Y$_2$AgAu$_3$Ti$_4$ (P4$_3$32)
functional: ML-r2SCAN
color coordinate L*: 77.6